Estimated by a model fitted to DFT

According to ML-estimated hybrid DFT (HSE06), Ag replacing C next to B replacing C in 3C-SiC (space group No. 216) has a complex binding energy for neutral defects (energy released on pairing) of 1.56 eV.

According to ML-hybrid DFT (HSE06), Cu replacing Hf next to Sr replacing Hf in monoclinic HfO2 has a complex binding energy for Cu(Hf)′ + Sr(Hf)′′ → (Cu(Hf)-Sr(Hf))′′′ (energy released on pairing) of 0.58 eV.